Surrogate-model predictions

wurtzite AlN, Mn_Al-Zn_Al complex; ML-predicted HSE06 (remark: shallow levels aren't counted); distance of the -1/-2 level below the conduction band 2.59 eV
monoclinic ZrO2 in P21/c, nearest-neighbour pair of an extra O atom between lattice sites and a single F interstitial; ML-predicted HSE06 (remark: shallow levels aren't counted); transition level below conduction band (+1/-1) 3.73 eV
bixbyite In2O3, nearest-neighbor pair of the In vacancy and Hf in place of one In atom; ML-HSE06 (remark: shallow levels aren't counted); +1/-2 level below the conduction band minimum 0.86 eV
zinc-blende GaAs in F-43m, first-neighbour pair formed by the Cl_As substitutional defect and the Ta_Ga substitutional defect; ML-predicted HSE06 (remark: shallow levels aren't counted); depth of the +1/0 level below the CBM 0.4 eV
B4 ZnO, nearest-neighbor pair of silicon on the oxygen site and substitutional carbon on the oxygen sublattice; ML-HSE06 (remark: shallow levels aren't counted); distance of the +2/+1 level below the conduction band 1.2 eV
4H-SiC in P63mc, Si atom occupying a C site paired with a vacancy on the Si site; ML-estimated HSE06 (remark: shallow levels aren't counted); ε(+2/+1) measured down from the conduction band edge 2.8 eV
rutile TiO2, nearest-neighbor pair of Zr at a Ti site and Ca replacing a Ti atom; ML-predicted HSE06 (remark: shallow levels aren't counted); depth of the 0/-2 level below the CBM 2.83 eV
monoclinic HfO2, nearest-neighbor pair of S on the O site and substitutional Fe on the Hf sublattice; estimated HSE06 (remark: shallow levels aren't counted); +3/+2 thermodynamic level below the CBM 3.99 eV
zircon-type ZrSiO4, complex of substitutional P on the Si site and the C_O substitutional defect at nearest-neighbour separation; estimated HSE06 (remark: shallow levels aren't counted); energy of the +5/+3 transition below the conduction band bottom 4.37 eV
diamond cubic Si in Fd-3m, nearest-neighbor pair of interstitial Mn and As in place of one Si atom; estimated HSE06 (remark: shallow levels aren't counted); transition level below conduction band (+1/0) 0.28 eV
alpha-quartz GeO2 in P3121, Al_Ge substitution next to Na substituting for Ge; estimated HSE06 (remark: shallow levels aren't counted); +2/+1 transition level relative to the CBM (downward) 5.05 eV
rutile SnO2, complex of indium on the tin site and a Cr_i interstitial; ML-HSE06 (remark: shallow levels aren't counted); +2/+1 level below the conduction band minimum 0.86 eV